# Estimates from a network trained on simulations for known or invented materials (not simulated directly)

Calculations on C14H14MnN10 [Amm2] with ML-r2SCAN+rVV10 shifted to the HSE06 gap yield a birefringence Δn at long wavelengths of 0.32. With ML-r2SCAN shifted to the HSE06 gap, we obtain for Ba<sub>3</sub>B<sub>2</sub>MoP<sub>2</sub>O<sub>14</sub> [#156] a birefringence Δn at long wavelengths of 0.034. Calculations on YB<sub>3</sub>F<sub>12</sub> [#167] with ML-r2SCAN shifted to the HSE06 gap yield a birefringence Δn at long wavelengths of 0.0030. Calculations on Ba<sub>2</sub>CdSnO<sub>6</sub> [#166] with ML-r2SCAN shifted to the HSE06 gap yield a birefringence Δn at long wavelengths of 0.146. Calculations on AgSrBSe<sub>3</sub> [#62] with ML-r2SCAN shifted to the HSE06 gap yield a birefringence Δn at long wavelengths of 0.231. Calculations on KCuF<sub>4</sub> [#29] with ML-r2SCAN shifted to the HSE06 gap yield a birefringence Δn at long wavelengths of 0.163. With ML-r2SCAN+rVV10 shifted to the HSE06 gap, we obtain for Tl2GeBr6 [P-31m] a birefringence Δn at long wavelengths of 0.030. Calculations on Sb<sub>2</sub>H<sub>2</sub>I [#12] with ML-r2SCAN+rVV10 shifted to the HSE06 gap yield a birefringence Δn at long wavelengths of 0.77.